Surrogate-model predictions for materials that may not exist:

LaMgPd6 (P4/mmm) by ML-r²SCAN, quasi-harmonic to first order -> r2SCAN-calculated average linear thermal expansivity at T = 300 K 14.1 ×10⁻⁶ K⁻¹
Li3Ag3Zn (P63/m), (0001) surface by ML-r²SCAN+rVV10 -> workfunction 3.65 eV
Zn$_2$MgO$_3$ (Cmc2$_1$) by ML-DFT-r2SCAN -> average lattice thermal conductivity κ$_L$ at 300 K without isotope scattering (Boltzmann transport equation, r2SCAN) 27.6 W m-1 K-1
Cr$_2$Zr$_6$O (F-43m) by ML-DFT-r2SCAN -> shear elastic modulus 50 GPa
cubic BeSe (100) with a hexagonal AlN (10-10) overlayer by ML-r²SCAN+rVV10 with HSE06 band edges -> valence band offset (AlN relative to BeSe) -1.58 eV
Bi (R-3m), isolated Mg impurity by ML-r²SCAN+rVV10 -> solution energy referenced to the solute's elemental chemical potential 0.38 eV
Pt7Ir (Fm-3m), neutral Ir vacancy, Ir-rich by ML-DFT-r2SCAN -> formation energy E$_f$ 0.24 eV
Ir (Fm-3m), isolated In impurity by ML-DFT-r2SCAN -> solution energy referenced to the solute's elemental chemical potential 0.51 eV
TaNi2 on AlGaAs2(110) by ML-r²SCAN with HSE06 band edges (remark: this method failed a lab check) -> electron barrier height 0.82 eV
As$_{25}$Ge$_{24}$S$_{37}$Se$_{14}$ glass by ML-r²SCAN+D3 (remark: a learned potential made the glass) -> estimated energy gap excluding band tails 1.78 eV
CaMgSn2Se4 (P2/m), Cl on Se's site by ML-r²SCAN+rVV10 with HSE06 band edges (remark: further charges may be stable) -> E(0/-) - E$_{VBM}$ 0.72 eV
orthorhombic YScO$_3$ (001)/tetragonal BaTiO$_3$ (100) by ML-r²SCAN+rVV10 (remark: this method failed a lab check) -> work of interfacial separation 2.26 J/m2
PdSe$_2$O$_6$ (P2$_1$/c) by ML-DD-r²SCANH with spin-orbit coupling -> estimated energy band gap 3.17 eV
CMo$_2$O$_{11}$Se$_2$ (Cmc2$_1$) by ML-DFT-r2SCAN -> high-frequency dielectric constant ε$_∞$ 3.74
SrGa5Sn2 (Immm), (010) surface by ML-DFT-r2SCAN -> workfunction 3.97 eV
GaSe (R3m), O atom occupying a Se lattice site (OSe), defect formation energy minimized over growth conditions by ML-r²SCAN+rVV10 with HSE06 band edges (remark: further charges may be stable) -> defect formation energy with E$_F$ halfway between the VBM and CBM 0.89 eV